README: all listed values are machine-learned estimates of what the stated method would give and should not be cited as calculations or measurements. Some random noise has been added.

Result for Cl occupying one O site and one Bi atom in place of a host O atom in adjacent positions in the rutile SnO2 lattice, estimated HSE06 level, pair stabilization energy (energy saved by combining two neutral defects into a neutral complex): 0.84 eV.
With estimated HSE06, the pair binding energy (energy of the isolated neutral defects minus that of the neutral pair) for one P atom in place of a host Zn atom and an extra Ni atom between lattice sites in adjacent positions in the ZnO (P63mc) lattice is 1.91 eV.
With estimated HSE06, the neutral-state binding energy for a single Bi atom replacing O next to one Co atom in an interstitial position in hexagonal La2O3 is 3.5 eV.
At the estimated HSE06 level, the neutral-pair binding energy (positive when the pair is more stable than its separate neutral parts) for bixbyite Sc2O3 with the Li interstitial sitting right next to the Ti interstitial is about 0.48 eV.
The short answer is that the estimated HSE06 neutral binding energy (referenced to the two isolated neutral defects, positive if pairing is favoured) for one Ru atom in an interstitial position with In substituting for Al as its nearest neighbour in zinc-blende AlAs is 0.57 eV.
Our estimated HSE06 estimate of the pair binding strength (energy by which the neutral pair lies below its separate neutral constituents) for vanadium at an interstitial site directly beside the O interstitial in La2O3 is 4.48 eV.
For monolayer WS2 with the V_S defect sitting right next to As on the S sublattice, the binding energy (neutral pair relative to its separate neutral parts, positive if bound) expected from estimated HSE06 is about 0.4 eV.
Using estimated HSE06, we find that the neutral-pair binding energy (positive when the pair is more stable than its separate neutral parts) for Se substituting for N and Ge occupying one Al site in adjacent positions in the AlN lattice is about 1.33 eV.
